Surrogate-model predictions

polar orthorhombic HfO2 (space group Pca2_1), Cd_Hf–I_O pair; ML-predicted hybrid DFT (HSE06); binding energy Eb (Cd_Hf⁰ + I_O⁺ ⇌ (Cd_Hf–I_O)⁺, energy released on pairing) 2.24 eV
h-BN (space group P63/mmc), Be on B's site next to interstitial Fe; estimated hybrid DFT (HSE06); binding energy Eb (Be_B⁻ + Fe_i²⁺ ⇌ (Be_B–Fe_i)⁺, energy released on pairing) 3.24 eV